A fitted model's guesses for materials that may not exist.

With ML-r2SCAN+rVV10 with HSE06 band edges, we obtain for the CdF2(110) (fluorite structure)/Al3Sc(111) interface an electron barrier of 0.01 eV.
With ML-r2SCAN+rVV10 with HSE06 band edges, we obtain for the ZrO2(−111) (baddeleyite structure)/Cu(111) interface an electron barrier of 1.55 eV.
Calculations on TiN(001) on AlF3(11−20) (rhombohedral trifluoride structure) with ML-r2SCAN+rVV10 with HSE06 band edges yield an electron barrier of 1.51 eV.
Calculations on the ZrO2(100) (polar orthorhombic hafnia structure)/Rh(111) interface with ML-r2SCAN+rVV10 with HSE06 band edges yield an electron barrier of 1.97 eV.
With ML-r2SCAN+rVV10 with HSE06 band edges, we obtain for the CaWO4(001) (scheelite structure)/Tl(0001) interface an electron barrier of 0.81 eV.
Calculations on the NaCl(110) (rock salt structure)/CuAu(101) interface with ML-r2SCAN+rVV10 with HSE06 band edges yield an electron barrier of 3.01 eV.
With ML-r2SCAN+rVV10 with HSE06 band edges, we obtain for the Sr2TiO4(001) (K2NiF4 structure)/Pt3Sn(111) interface an electron barrier of 1.11 eV.
With ML-r2SCAN+rVV10 with HSE06 band edges, we obtain for the Ga2O3(11−20) (corundum structure)/Tl(0001) interface an electron barrier of 0.26 eV.